Machine-learning estimates, not calculations

Pm-3m TiRu(110) on Fd-3m YRh2(110) by estimated r2SCAN+rVV10 → interface separation energy 4.16 J/m^2
P212121 ZnO2H2(001) on Pnma SrCaSi(100) by estimated r2SCAN+rVV10 → interface separation energy 2.17 J/m^2
Cu3Au(111) on GaN(11−20) (wurtzite structure) by estimated r2SCAN+rVV10 (remark: this method failed its lab check) → work of interfacial separation per unit area 1.61 J/m^2
sodium(110) in contact with rutile-type germanium dioxide (101) by estimated r2SCAN+rVV10 (remark: this method failed a lab check: a work of adhesion's change between two substrates) → work of interfacial separation per unit area 2.66 J/m^2
delafossite PtCoO₂(01-12) on top of trigonal Co₂AlSi₂(0001) by estimated r2SCAN+rVV10 → interface separation energy 2.34 J/m^2
Fd-3m LaRh2(111) on Fm-3m NaCl(100) by estimated r2SCAN+rVV10 (remark: this method failed a lab check: work of separation) → interface separation energy 0.51 J/m^2
defect chalcopyrite zinc indium selenide (001) on top of orthorhombic calcium zirconate (010) by estimated r2SCAN+rVV10 → interface separation energy 1.13 J/m^2
P4/nmm LaOCl(001) on I4/mmm Ba2ZnN2(001) by estimated r2SCAN+rVV10 → interface separation energy 0.46 J/m^2